Estimates for ideal, clean interfaces

{"formula": "LaCuOS (001) deposited on MgBr2 (0001)", "xc": "ML-r2SCAN+rVV10", "ideal work of separation (W_sep) [J/m2]": 0.33}